| Crystal | Method | Remark | Young's modulus E [GPa] |
|---|---|---|---|
| a-GeSbTeSe (atomic ratio Ge:Sb:Te:Se = 13:36:29:22) | ML-r²SCAN+rVV10 | a learned potential made the glass | 22.6 |